Machine-learning estimates, not calculations

- Si, V_{Si}-mediated As_{Si} diffusion, -2 charge state: surrogate DFT-HSE06 migration barrier 1.24 eV
- ZrO2 (P42/nmc), Ta migration by the interstitial mechanism, tetragonal, charge +5: ML-predicted DFT-HSE06 migration barrier 3.01 eV
- polar orthorhombic HfO₂, interstitial Ag diffusion, +2 charge state: surrogate DFT-r2SCAN migration barrier 1.69 eV
- ordered ferroelectric HfZrO₄, interstitial Re diffusion, +3 charge state: ML-estimated DFT-r2SCAN migration barrier 2.39 eV